{"formula": "Nb2HgRa3O9", "sg": "P-3m1, No. 164", "case": "(10-12) facet", "xc": "ML-r2SCAN", "IP [eV]": 5.5}
{"formula": "spinel Sc2MgTe4", "case": "(111) facet", "xc": "ML-r2SCAN+rVV10", "IP [eV]": 4.8}
{"formula": "Be11Cr2Co2SbO18", "sg": "I4/m", "case": "(001) surface", "xc": "ML-r2SCAN+U", "IP [eV]": 4.5}
{"formula": "SrTl2S2", "sg": "R-3m, No. 166", "case": "(0001) facet", "xc": "ML-r2SCAN+rVV10", "IP [eV]": 4.5}
{"formula": "KNdO2", "sg": "R-3m", "case": "(01-15) surface", "xc": "ML-r2SCAN+rVV10", "remark": "4f levels left out", "IP [eV]": 3.8}
{"formula": "Y13Gd3O24", "sg": "P1, No. 1", "case": "(-111) facet", "xc": "ML-r2SCAN", "IP [eV]": 5.2}
{"formula": "GaCaLiAsS", "sg": "R-3m, No. 166", "case": "(0001) facet", "xc": "ML-r2SCAN", "IP [eV]": 3.1}
{"formula": "MnS", "sg": "Fm-3m, No. 225", "case": "(100) facet", "xc": "ML-r2SCAN+rVV10", "IP [eV]": 4.9}
{"formula": "SnMnLi2Te4", "sg": "I-42m, No. 121", "case": "(001) facet", "xc": "ML-r2SCAN", "IP [eV]": 5.2}
{"formula": "AuAgSr2O4", "sg": "C2/m, No. 12", "case": "(110) facet", "xc": "ML-r2SCAN+rVV10", "IP [eV]": 4.0}
{"formula": "Np3Li2NaRb6Se12", "sg": "P42mc, No. 105", "case": "(106) facet", "xc": "ML-r2SCAN+rVV10", "IP [eV]": 4.1}
{"formula": "AuCuSe3S", "sg": "P21/m, No. 11", "case": "(100) facet", "xc": "ML-r2SCAN", "IP [eV]": 5.1}